Estimated by a model fitted to DFT

1. tetragonal NbPd3(112)/orthorhombic Ag2SO4(001): estimated r2SCAN+rVV10 (remark: this method failed a lab check: work of separation) work of separation per unit area 1.9 J m⁻²
2. Pnma Cs2S(100) on I4/mmm Na4OI2(001): estimated r2SCAN+rVV10 work of separation per unit area 0.2 J m⁻²
3. tetragonal Nb5Te4(110)/hexagonal AlN(11-20): estimated r2SCAN+rVV10 (remark: this method failed a lab check: work of separation) work of separation per unit area 0.9 J m⁻²
4. Ir(111) on scheelite-type CaMoO4(112): estimated r2SCAN+rVV10 (remark: this method failed a lab check: a work of adhesion's change between two substrates) interface separation energy 0.9 J m⁻²
5. I4/mcm W2B(101) on Fd-3m ZrMo2(110): estimated r2SCAN+rVV10 work of separation per unit area 6.4 J m⁻²
6. tetragonal BaNb4O6(100)/tetragonal WSi2(101): estimated r2SCAN+rVV10 work of separation per unit area 2.6 J m⁻²
7. trigonal Sc2C(0001)/rhombohedral NaYS2(10-14): estimated r2SCAN+rVV10 (remark: this method failed a lab check: work of separation) work of separation per unit area 1.1 J m⁻²
8. CuAu(101) on C40-type VSi2(0001): estimated r2SCAN+rVV10 (remark: this method has passed no lab check, and failed one on pairs that react) interface separation energy 2.9 J m⁻²
9. cubic KBr(100)/cubic BAs(100): estimated r2SCAN+rVV10 work of separation per unit area 0.4 J m⁻²
10. bcc Na(111)/orthorhombic YAlO3(110): estimated r2SCAN+rVV10 (remark: this method failed a lab check: work of separation) work of separation per unit area 0.8 J m⁻²
11. hexagonal AlB2(10-12)/fcc Ag(110): estimated r2SCAN+rVV10 work of separation per unit area 2 J m⁻²
12. Cmcm YGe3(010) on C2/m Nb2Se(001): estimated r2SCAN+rVV10 work of separation per unit area 1.7 J m⁻²